Machine-learning estimates, not calculations

We ran ML-r²SCAN+rVV10 on MgS(100) deposited on rhombohedral LaAlO3(01-12) and found that its ideal work of separation (W_sep) is 1.13 J/m2.

We ran ML-r²SCAN+rVV10 on PdSi(101) deposited on NdPO4(010) (remark: this method failed a lab check: work of separation) and found that its ideal work of separation (W_sep) is 0.52 J/m2.

We ran ML-r²SCAN+rVV10 on ThRh3(111) deposited on SnSb2Te4(0001) (remark: this method failed a lab check: work of separation) and found that its ideal work of separation (W_sep) is 2 J/m2.

We ran ML-r²SCAN+rVV10 on Hf5Te4(100) deposited on Bi2GeTe4(0001) (remark: this method failed a lab check: work of separation) and found that its ideal work of separation (W_sep) is 0.38 J/m2.

We ran ML-r²SCAN+rVV10 on bcc W(110) deposited on V3Si(110) and found that its ideal work of separation (W_sep) is 5.52 J/m2.

When SrCaSi(100) deposited on AlN(10-10) is calculated with ML-r²SCAN+rVV10, the ideal work of separation (W_sep) is 1.61 J/m2.

When R-3m Ti8C5(0001) on Im-3m W(100) is calculated with ML-r²SCAN+rVV10, the ideal work of separation (W_sep) is 5.4 J/m2.

We ran ML-r²SCAN+rVV10 on Cmcm ScGe(001) on I-4 Ti3Ge(101) and found that its ideal work of separation (W_sep) is 2.72 J/m2.

When Y(0001)/BeAl2O4(100) is calculated with ML-r²SCAN+rVV10 (remark: this method failed a lab check: a work of adhesion's change between two substrates), the separation work is 2.48 J/m2.

When NbO(100) deposited on PrCd(100) is calculated with ML-r²SCAN+rVV10, the ideal work of separation (W_sep) is 2.57 J/m2.

We ran ML-r²SCAN+rVV10 on MnGa(001) deposited on hexagonal CdS(10-10) (remark: this method failed a lab check: work of separation) and found that its ideal work of separation (W_sep) is 1.51 J/m2.

When ZrSi(001) deposited on Nb5Ge3(101) is calculated with ML-r²SCAN+rVV10, the ideal work of separation (W_sep) is 4.13 J/m2.

When Rh(100) deposited on AlB2-type YSi2(10-11) is calculated with ML-r²SCAN+rVV10, the ideal work of separation (W_sep) is 4.62 J/m2.

We ran ML-r²SCAN+rVV10 on Si3Ge(112) [diamond structure (110)] deposited on Mg2Ge(110) and found that its ideal work of separation (W_sep) is 1.79 J/m2.

We ran ML-r²SCAN+rVV10 on LaCd(110) deposited on Hf(10-10) and found that its ideal work of separation (W_sep) is 2.51 J/m2.

We ran ML-r²SCAN+rVV10 on Nb(110)/Mo-terminated Mo3Si(001) (remark: this method has passed no lab check, and failed one on pairs that react) and found that its separation work is 4.31 J/m2.

When Pnma IrGe(101) on Im-3m Nb(110) is calculated with ML-r²SCAN+rVV10, the ideal work of separation (W_sep) is 4.49 J/m2.

We ran ML-r²SCAN+rVV10 on Pm-3m ScAl3(110) on P63/mmc Be(0001) and found that its ideal work of separation (W_sep) is 2.41 J/m2.

When Cmcm YGe3(010) on Pnma SrTa2O6(100) is calculated with ML-r²SCAN+rVV10 (remark: this method failed a lab check: work of separation), the ideal work of separation (W_sep) is 1.51 J/m2.

We ran ML-r²SCAN+rVV10 on Cu3Al(001) deposited on CaMoO4(112) (remark: this method failed a lab check: work of separation) and found that its ideal work of separation (W_sep) is 0.76 J/m2.

We ran ML-r²SCAN+rVV10 on R-3m Y2C(10-14) on P42/mnm SnO2(110) (remark: this method failed a lab check: work of separation) and found that its ideal work of separation (W_sep) is 3.02 J/m2.

We ran ML-r²SCAN+rVV10 on La(111)/MoC(10−11) (remark: this method has passed no lab check, and failed one on pairs that react) and found that its separation work is 3.03 J/m2.

When TaAs(001) deposited on TiO2(112) [I4_1/amd] is calculated with ML-r²SCAN+rVV10 (remark: this method failed a lab check: work of separation), the ideal work of separation (W_sep) is 2.26 J/m2.

We ran ML-r²SCAN+rVV10 on ScGe(010) deposited on cubic GeTe(111) (remark: this method failed a lab check: work of separation) and found that its ideal work of separation (W_sep) is 1.1 J/m2.

We ran ML-r²SCAN+rVV10 on ZrGe2(021) deposited on hexagonal C(0001) and found that its ideal work of separation (W_sep) is 0.42 J/m2.

We ran ML-r²SCAN+rVV10 on Os(0001) on LaOCl(001) (matlockite structure) (remark: this method failed a lab check: a work of adhesion's change between two substrates) and found that its separation work is 0.67 J/m2.

We ran ML-r²SCAN+rVV10 on Ta2AlC(0001) deposited on Ra(100) and found that its ideal work of separation (W_sep) is 1.5 J/m2.

When IrGe(001) deposited on monoclinic Al2O3(100) is calculated with ML-r²SCAN+rVV10 (remark: this method failed a lab check: work of separation), the ideal work of separation (W_sep) is 0.52 J/m2.

We ran ML-r²SCAN+rVV10 on Y2BiO2(101) deposited on Ir4Si5(001) and found that its ideal work of separation (W_sep) is 1.67 J/m2.

We ran ML-r²SCAN+rVV10 on ThIr5(0001) deposited on PrMg(100) and found that its ideal work of separation (W_sep) is 4.72 J/m2.

When Fm-3m NbN(100) on Fm-3m DyH2(110) is calculated with ML-r²SCAN+rVV10, the ideal work of separation (W_sep) is 1.73 J/m2.

When Li(100) deposited on Ta3B2(100) is calculated with ML-r²SCAN+rVV10, the ideal work of separation (W_sep) is 2.3 J/m2.